triclinic RbNpH₂Br₈ (No. 2) | ML-r²SCAN+rVV10 | electron effective mass 14.3 m_0
trigonal In₄Ga₂S₉ (No. 165) | ML-HSE06+D3 | enthalpy of formation -0.68 eV atom⁻¹
cubic YHS(2 1 0) surface (No. 216) | ML-r2SCAN | IP 5.36 eV
amorphous (ZnO)₀.₆₀₂(La₂O₃)₀.₁₃₆(HfO₂)₀.₂₆₁ | ML-r2SCAN (remark: a learned potential made the glass) | static k value 18.4
Yb/Ge(110) Schottky junction | ML-r²SCAN with HSE06 band edges (remark: this method failed a lab check) | φBn 0.60 eV
Nb3SiB (Cmcm) | ML-PBEsol | shear modulus 137 GPa
orthorhombic As₄Te₃S₃ (No. 26), F at the S position, in the growth that favours it most | ML-r²SCAN+rVV10 with HSE06 band edges (remark: further charges may be stable) | formation energy with the Fermi level at midgap 0.51 eV
Ti₃C₂Cl₂/ML h-BN contact | ML-r²SCAN+rVV10 | work of adhesion W_adh for rigid separation 0.26 J/m2
Mg2Ti3ZnBi6O18 (P2) | ML-r2SCAN | hole eff. mass 3.9 m_0
trigonal Y₂ZrC₂ (No. 164), neutral C vacancy, C-rich | ML-r²SCAN+rVV10 | E_form 1.75 eV
amorphous Y₀.₅₂Al₀.₄₈O₁.₁₅N₀.₂₄ | ML-r²SCAN with HSE06's shift (remark: a learned potential made the glass; this method failed a lab check) | predicted optical band gap (Tauc) 4.31 eV
amorphous Ge₁₄As₄₀Sb₄₃S₃ (at.%) | an ML model of a learned potential | specific mass 5.41 g/cm^3
trigonal RbNbO₃ (No. 163) | ML-HSE06 | predicted bandgap energy 5.00 eV
monoclinic Ir₃Pd₁₃Bi₁₆(1 0 2) surface (No. 10) | ML-RPBE | RPBE ΔE_ads(*N) 1.27 eV
K3Ba2 (C2/c) | ML-r2SCAN | room-temperature resistivity 32.6 uOhm cm
Ba2InTaO6 (Fm-3m) | ML-r²SCANh | clamped-ion dielectric permittivity ε(∞) 4.14
monoclinic NiCr₃(AsO₄)₄ (No. 6) | ML-r²SCAN+U | enthalpy of formation -1.65 eV atom⁻¹
Y3Zn2Ga4 (C2/m) | ML-r2SCAN | predicted bandgap energy 0.00 eV
orthorhombic Ca₂O(CO₃) (No. 19) | ML-r2SCAN | static dielectric constant 9.4
orthorhombic SrPtSn (No. 62), neutral Sn vacancy, Sn-rich | ML-r2SCAN | E_form 2.10 eV
InAs/Zn₀.₀₆₂₅Cd₀.₅₆₂₅Mg₀.₃₇₅S₀.₃₇₅Te₀.₆₂₅ interface, pseudomorphic on InP(110) | ML-HSE06+SOC (remark: this method failed a lab check) | hole barrier from InAs into Zn₀.₀₆₂₅Cd₀.₅₆₂₅Mg₀.₃₇₅S₀.₃₇₅Te₀.₆₂₅ 0.52 eV
trigonal Cu₂InBiO₄ (No. 164) | ML-HSE06 | enthalpy of formation -0.98 eV atom⁻¹
orthorhombic MgCoGa₄ (No. 51) | ML-r2SCAN | enthalpy of formation -0.16 eV atom⁻¹
monoclinic Sr₃SnBr₂ (No. 15) | ML-r²SCAN+rVV10 | bulk modulus 24.5 GPa
Rh3Bi (Pm-3n) | ML-PBEsol+SOC | room-temperature resistivity 49 uOhm cm
cubic CsMgBr₃ (No. 221) | ML-r2SCAN | predicted bandgap energy 3.66 eV
hexagonal BeMoN₂ (No. 186) | ML-r2SCAN | hole eff. mass 0.59 m_0
monoclinic CsTlMgBr₄ (No. 11) | ML-HSE06 | predicted bandgap energy 4.76 eV
Ba2RuO6 (Cm) | ML-r2SCAN | predicted bandgap energy 0.46 eV
hexagonal HfNiSb (No. 187) | ML-vdW-DF-cx | predicted bandgap energy 0.00 eV
Ba2CuO2F2 (I4/mmm) | ML-HSE06 | clamped-ion dielectric permittivity ε(∞) 3.60
hexagonal K₂Ba₃Sb₉S₉ (No. 174) | ML-r²SCAN+rVV10 | shear modulus 11.6 GPa